Predictions of a model fitted to DFT for possibly hypothetical materials

ZnMnSO6 [P312, No. 149], absolute temperature 300 K by ML-r²SCAN+U => k_L (no isotope scattering) 9.6 W/m-K
CaTaNbSe4 [Pbcm] by ML-r²SCAN => Tr(κ_L)/3 of the isotopically pure material at room temperature (BTE, r2SCAN functional) 6.4 W/m-K
CoZrF6 [R-3, No. 148], absolute temperature 300 K by ML-r²SCAN+U => k_L (no isotope scattering) 2.68 W/m-K
Li2CuVS4 [P-42m, No. 111], absolute temperature 300 K by ML-r²SCAN => k_L (no isotope scattering) 5.6 W/m-K